Calculated results with some random noise added

Li replacing Ga neighboring Zn replacing Ga in GaN was studied in approximate DFT-HSE06 (remark: the host may rearrange around Li_Ga–Zn_Ga(0)), where its trap level E_t − E_v (0/-) equals 1.46 eV.

A Si vacancy defect neighboring the F interstitial in zincblende SiGe (atomically ordered alloy) was studied in approximate DFT-HSE06 (remark: v_Si–F_i(0) can rearrange into a lower defect; F_i can rearrange into a lower defect), where its E_bind for neutral defects (> 0 is attractive) equals 1.68 eV.

Within approximate DFT-HSE06, an As vacancy defect neighboring a Ga vacancy defect in GaAs is found to have a trap level E_t − E_v (0/2-) of 0.81 eV.

Ca on Hf's site next to Ta on Hf's site in monoclinic HfO2 (P21/c) was studied in approximate DFT-HSE06, where its trap level E_t − E_v (2-/3-) equals 5.65 eV.

Within approximate DFT-HSE06, N replacing O neighboring N replacing O in rhombohedral perovskite LaAlO₃ (remark: the host may rearrange around N_O(+2)) is found to have an E_bind for N_O•• + N_O•• ⇌ (N_O–N_O)•••• (> 0 is attractive) of 3.5 eV.

Al migration by the interstitial mechanism in GaP (F-43m) (zinc-blende, charge +1) was studied in approximate DFT-HSE06, where its 3D migration barrier equals 1.43 eV.

Within approximate DFT-r2SCAN, Rh-vacancy-assisted migration of Rh-site Mg in Rh is found to have a 3D migration barrier of 2.14 eV.

Na replacing Cd neighboring P replacing Te in CdTe was studied in approximate DFT-HSE06, where its E_bind for Na_Cd′ + P_Te′ + h⁺ ⇌ (Na_Cd–P_Te)′ (> 0 is attractive) equals 0.26 eV.